Machine-learned estimates follow: all values approximate what the named method would give, and none is a calculation or measurement. Some random noise has been added.

ML-predicted HSE06 defect-pair binding energy (all species neutral, positive for attraction) for monolayer MoS2 with one Si atom in place of a host S atom sitting right next to Au at a site normally held by Mo: 1.7 eV.
ML-predicted HSE06 predicts the neutral-pair binding energy (positive when the pair is more stable than its separate neutral parts) for the 1NN complex of a single P atom replacing O with interstitial Nb in GeO2 (P3121) to be about 2.9 eV.
ML-predicted HSE06 puts the defect binding energy (pair and separate parts all uncharged, positive means bound) for the W_i defect with a single Sn atom replacing Sr as its nearest neighbour in SrTiO3 (I4/mcm) at 2.60 eV.
Entry for the first-neighbour pair formed by the La-on-Si substitution and a single Na interstitial in 4H-SiC: ML-predicted HSE06 pair dissociation energy (energy needed to split the neutral pair into isolated neutral defects) = 2.99 eV.
This section concerns monolayer WSe2 with substitutional Mo on the W site sitting right next to an empty Se lattice site, whose defect binding energy (pair and separate parts all uncharged, positive means bound) in ML-predicted HSE06 is 0.4 eV.
ML-predicted HSE06 predicts the binding energy (drop in energy from two distant neutral defects to one neutral pair) for the Sr_Ga substitutional defect adjacent to Cl at a site normally held by P in zinc-blende GaP to be 3.3 eV.
